Estimates, from a fitted model

Columns: ML-estimated elastic constant C11 [GPa]; ML-estimated bulk modulus K [GPa]; ML-estimated energy of formation [eV/atom]
Ta0.18Fe0.82: 252 180 -0.09
Ag0.85Na0.15F: 80 60 -1.37
Fe0.94Co0.06: 220 160 0.00
V0.8S0.2O2: 143 66 -2.24
B12Sb: 384 160 -0.06
HO2V: 247 130 -2.04
TiBi3: 89 52 -0.20
KPdCl3: 25.3 19 -1.33
ZnNi0.01Cu0.99: 132 120 -0.12
K2CaO2: 99 50 -2.08
Zn3Te3RuO11: 94 58 -1.40